# Estimates from a network trained on simulations (not calculations)

[ML-QSGW] monoclinic Cd₂ZnTe₂Se in Cm: predicted energy gap = 2.3 eV
[ML-hybrid DFT (HSE06)] TiSr2O4 in P4122: predicted energy gap = 4.7 eV
[ML-hybrid DFT (HSE06)] MgBe3H6S3Cl2O3 in P212121: predicted energy gap = 5.7 eV
[ML-hybrid DFT (HSE06)] trigonal LaYO₂(GeN₂) in P3m1: predicted energy gap = 3.5 eV
[ML-hybrid DFT (HSE06)] TbBiO2Cl2 in P4mm (remark: 4f levels left out): predicted energy gap = 3.8 eV
[ML-hybrid DFT (HSE06)] N16H14Se2 in P21: predicted energy gap = 4.5 eV
[ML-hybrid DFT (HSE06)] tetragonal magnesium nickel manganese oxide Mg₁₄NiMnO₁₆ in P4/mmm: predicted energy gap = 3.9 eV
[ML-hybrid DFT (HSE06)] monoclinic Eu-Tl-Pd compound Eu₄Tl₉Pd₃ in Cm: predicted energy gap = 0.0 eV
[ML-hybrid DFT (HSE06)] BaPdPt2Si2 in P-3m1: predicted energy gap = 0.0 eV
[ML-hybrid DFT (HSE06)] triclinic C₃₄Li₂₂N₆O₁₄Zn₄ in P1̄: predicted energy gap = 3.5 eV
[ML-hybrid DFT (HSE06)] CsLi2Sb in Pmmn: predicted energy gap = 1.3 eV
[ML-hybrid DFT (HSE06)] NiFe2SiO6 in P-1: predicted energy gap = 3.2 eV
[ML-hybrid DFT (HSE06)] orthorhombic silver platinum manganese oxide AgPt₂MnO₆ in Cmmm: predicted energy gap = 0.8 eV
[ML-G0W0 with spin-orbit coupling] monoclinic Zr₃TeS₈ in P2₁/c: predicted energy gap = 1.8 eV
[ML-hybrid DFT (HSE06)] tetragonal cesium magnesium oxide Cs₂Mg₆O₇ in P4₂/mnm: predicted energy gap = 4.5 eV
[ML-hybrid DFT (HSE06)] monoclinic LuCsSi₂O₆ in C2/c: predicted energy gap = 6.4 eV